Estimated by a model fitted to DFT

## baddeleyite-type HfO2, interstitial chromium beside yttrium substituting for hafnium
ML-predicted HSE06 results
remark: shallow levels aren't counted
ε(+1/0) referenced to the valence band edge: 3.04 eV

## wurtzite GaN, Sr-on-Ga substitution directly beside the Mg_Ga substitutional defect
surrogate HSE06 results
remark: shallow levels aren't counted
transition level above valence band (+1/0): 0.12 eV

## baddeleyite (ZrO2), nearest-neighbour pair of Re on the Zr sublattice and the Na_Zr substitutional defect
surrogate HSE06 results
remark: shallow levels aren't counted
+2/0 charge-state transition energy above the VBM: 0.97 eV

## SiC, Cu_Si + V_Si complex in charge state +1, 3C
ML-predicted r2SCAN results
migration barrier: 4.38 eV

## diamond cubic Si (Fd-3m), interstitial Cu next to interstitial N
ML-predicted HSE06 results
pair binding energy for a Fermi level at the valence band's top: 0.27 eV

## alpha-Al2O3, complex of W substituting for Al and an extra, interstitial Fe atom
ML-estimated HSE06 results
binding energy of the complex formed via W_Al(+3) + Fe_i(+3) → W_Al–Fe_i(+6): -2.81 eV

## β-Ga2O3, Ti on Ga's site next to interstitial N
ML-estimated HSE06 results
binding energy of the neutral pair: 1.75 eV